Machine-learning estimates.

crystal, method, remark, hole barrier from the first layer into the second [eV]
Ge0.90625Sn0.09375/Si0.46875Ge0.53125 on Si0.96Ge0.04(001), ML-HSE06 + spin-orbit coupling, this method failed a lab check, 0.7
"AlxGa1−xAs (x = 0.375)/In0.1875Ga0.8125As0.6875P0.3125 interface, coherently strained to (001)-oriented In0.25Ga0.75P", ML-HSE06 + spin-orbit coupling, this method failed a lab check, -0.1
"ZnxCd1−xSe (x = 0.25)/In0.25Al0.75As0.875P0.125 interface, coherently strained to (001)-oriented Zn0.25Cd0.75Se", ML-HSE06 + spin-orbit coupling, this method failed a lab check, -0.6
"AlAs1−xSbx (x = 0.125)/AlAs1−xSbx (x = 0.6875) interface, coherently strained to (001)-oriented GaAs", ML-HSE06 + spin-orbit coupling, this method failed a lab check, -0.8
Al0.6875Ga0.3125Sb/In0.875Al0.0625Ga0.0625As on In0.5625Al0.4375Sb(001), ML-HSE06 + spin-orbit coupling, this method failed a lab check, 0.1
"InxGa1−xAs (x = 0.125)/InxGa1−xP (x = 0.8125) interface, coherently strained to (001)-oriented GaAs", ML-HSE06 + spin-orbit coupling, this method failed a lab check, 0.4
In0.375Ga0.625As/In0.25Ga0.75As0.75Sb0.25 on InP(110), ML-HSE06 + spin-orbit coupling, this method failed a lab check, -0.2
"InxGa1−xAs (x = 0.5625)/InxGa1−xAs (x = 0.625) interface, coherently strained to (001)-oriented Al0.875Ga0.125Sb", ML-HSE06 + spin-orbit coupling, this method failed a lab check, 0.0
Al0.8125Ga0.1875As0.0625Sb0.9375/Al0.625Ga0.375As0.1875Sb0.8125 on GaAs(001), ML-HSE06 + spin-orbit coupling, this method failed a lab check, 0.0
"Si1−xGex (x = 0.875)/Si1−xGex (x = 0.59375) interface, coherently strained to (110)-oriented GaAs", ML-HSE06 + spin-orbit coupling, this method failed a lab check, 0.2
"AlxGa1−xP (x = 0.125)/AlP interface, coherently strained to (001)-oriented InP", ML-HSE06 + spin-orbit coupling, this method failed a lab check, 0.5
"InxGa1−xP (x = 0.5625)/In0.1875Al0.6875Ga0.125As0.375Sb0.625 interface, coherently strained to (001)-oriented AlAs0.375Sb0.625", ML-HSE06 + spin-orbit coupling, this method failed a lab check, -0.4
"InP/AlxGa1−xAs (x = 0.625) interface, coherently strained to (001)-oriented GaAs", ML-HSE06 + spin-orbit coupling, this method failed a lab check, 0.0
"Si1−xGex (x = 0.3125)/Si1−xGex (x = 0.53125) interface, coherently strained to (110)-oriented Si0.5Ge0.5", ML-HSE06 + spin-orbit coupling, this method failed a lab check, -0.2
"In0.75Ga0.25As0.875Sb0.125/InP interface, coherently strained to (110)-oriented AlSb", ML-HSE06 + spin-orbit coupling, this method failed a lab check, 0.4
"In0.5Ga0.5As0.625P0.375/AlAs interface, coherently strained to (001)-oriented AlP", ML-HSE06 + spin-orbit coupling, this method failed a lab check, 0.6
Zn0.1875Cd0.8125Se/In0.4375Al0.5625As0.1875Sb0.8125 on AlAs0.4375Sb0.5625(001), ML-HSE06 + spin-orbit coupling, this method failed a lab check, -1.4
"Al0.9375Ga0.0625As0.3125Sb0.6875/InAs1−xPx (x = 0.3125) interface, coherently strained to (001)-oriented AlSb", ML-HSE06 + spin-orbit coupling, this method failed a lab check, 0.2
"CdS/Ge interface, coherently strained to (001)-oriented In0.25Al0.75As", ML-HSE06 + spin-orbit coupling, this method failed a lab check, -1.9
"Ge/Si1−xGex (x = 0.40625) interface, coherently strained to (110)-oriented GaAs", ML-HSE06 + spin-orbit coupling, this method failed a lab check, 0.4
"AlAs1−xSbx (x = 0.9375)/AlxGa1−xSb (x = 0.125) interface, coherently strained to (110)-oriented GaSb", ML-HSE06 + spin-orbit coupling, this method failed a lab check, -0.4
"ZnxCd1−xSe (x = 0.1875)/Zn0.375Cd0.5625Mg0.0625Se interface, coherently strained to (001)-oriented InP", ML-HSE06 + spin-orbit coupling, this method failed a lab check, 0.1
"ZnO/InxAl1−xN (x = 0.125) interface, coherently strained to (10−10)-oriented AlN", ML-HSE06 + spin-orbit coupling, this method failed a lab check, 0.6
"In0.75Al0.25As0.1875P0.8125/Ge interface, coherently strained to (001)-oriented GaAs", ML-HSE06 + spin-orbit coupling, this method failed a lab check, -0.9
"In0.5Al0.0625Ga0.4375As/InxGa1−xAs (x = 0.375) interface, coherently strained to (001)-oriented GaAs", ML-HSE06 + spin-orbit coupling, this method failed a lab check, 0.0
"ZnxCd1−xSe (x = 0.4375)/In0.1875Al0.5Ga0.3125As0.25Sb0.75 interface, coherently strained to (001)-oriented InP", ML-HSE06 + spin-orbit coupling, this method failed a lab check, -1.4
In0.5Al0.375Ga0.125As/In0.75Al0.25As0.4375P0.5625 on InP0.9375Sb0.0625(110), ML-HSE06 + spin-orbit coupling, this method failed a lab check, 0.2
"In0.375Ga0.625As0.125P0.875/AlP1−xSbx (x = 0.3125) interface, coherently strained to (001)-oriented GaAs", ML-HSE06 + spin-orbit coupling, this method failed a lab check, -0.2
"AlxGa1−xSb (x = 0.8125)/In0.1875Ga0.8125As0.25Sb0.75 interface, coherently strained to (110)-oriented GaSb", ML-HSE06 + spin-orbit coupling, this method failed a lab check, -0.2
"ZnSe/AlAs1−xPx (x = 0.125) interface, coherently strained to (001)-oriented GaAs", ML-HSE06 + spin-orbit coupling, this method failed a lab check, -0.4
"AlN/Mg0.1875Cd0.125Zn0.6875O interface, coherently strained to (10−10)-oriented Mg0.375Zn0.625O", ML-HSE06 + spin-orbit coupling, this method failed a lab check, -0.4
"InxGa1−xP (x = 0.125)/In0.5625Al0.0625Ga0.375P interface, coherently strained to (001)-oriented AlAs0.5625P0.4375", ML-HSE06 + spin-orbit coupling, this method failed a lab check, 0.0